{"formula": "YRhO3", "sg": "R-3", "xc": "ML-HSE06", "estimated E_g [eV]": 3.4}
{"formula": "Ba2PF8", "sg": "Pnma", "xc": "ML-HSE06", "estimated E_g [eV]": 4.1}
{"formula": "ZnPtCrO3", "sg": "R-3m", "xc": "ML-HSE06", "estimated E_g [eV]": 0.0}
{"formula": "As16H6O10Ge2", "sg": "I4122", "xc": "ML-HSE06", "estimated E_g [eV]": 2.6}
{"formula": "Sc2Nb3VN6", "sg": "P63/mcm", "xc": "ML-HSE06", "estimated E_g [eV]": 0.0}
{"formula": "Ca3Mg3Sc2Al2O12", "sg": "Cm", "xc": "ML-HSE06", "estimated E_g [eV]": 5.5}
{"formula": "KNiF6", "sg": "P-1", "xc": "ML-HSE06", "estimated E_g [eV]": 2.8}
{"formula": "Al7AuIn8Te16", "sg": "I-4", "xc": "ML-HSEsol", "estimated E_g [eV]": 1.0}